A fitted model's guesses for possibly hypothetical materials (not first-principles results)

ML-r²SCAN with HSE06 band edges run on PdGa5 on GaN(10-10) (remark: this method failed a lab check) finished: n-type SBH = 1.08 eV
ML-r²SCAN with HSE06 band edges run on c-BN(001) covered by PdAs2 (remark: this method failed a lab check) finished: n-type SBH = 3.28 eV
ML-r²SCAN with HSE06 band edges run on CdSe(10-10) covered by MgAu (remark: this method failed a lab check) finished: n-type SBH = -0.19 eV
ML-r²SCAN with HSE06 band edges run on ZnO(000-1) covered by Y5Si3 (remark: this method failed a lab check) finished: n-type SBH = -0.03 eV